Surrogate-model predictions

{"compound": "Pm-3m TiRu(100) on C2/m Nb6C5(021)", "method": "ML-predicted r²SCAN+rVV10", "interface separation energy [J/m²]": 3.92}
{"compound": "Ag(001) on B-ended MgB2(10−14) (aluminium diboride structure)", "method": "ML-predicted r²SCAN+rVV10", "remark": "this method has passed no lab check, and failed one on pairs that react", "work of interfacial separation per unit area [J/m²]": 1.79}
{"compound": "Fddd TiSi2(010) on Imm2 Cu2GeTe3(010)", "method": "ML-predicted r²SCAN+rVV10", "interface separation energy [J/m²]": 1.54}
{"compound": "t-ZrO2(101)/SrIn2P2(0001)", "method": "ML-predicted r²SCAN+rVV10", "interface separation energy [J/m²]": 0.99}
{"compound": "TaB(001)/PaN(100)", "method": "ML-predicted r²SCAN+rVV10", "interface separation energy [J/m²]": 2.82}
{"compound": "Fm-3m Pd(110) on Fd-3m YIr2(110)", "method": "ML-predicted r²SCAN+rVV10", "interface separation energy [J/m²]": 4.79}
{"compound": "ScSe(100)/YI3(0001)", "method": "ML-predicted r²SCAN+rVV10", "remark": "this method failed a lab check: work of separation", "interface separation energy [J/m²]": 0.3}
{"compound": "LiPb(10-11)/InTaO4(010)", "method": "ML-predicted r²SCAN+rVV10", "remark": "this method failed a lab check: work of separation", "interface separation energy [J/m²]": 1.87}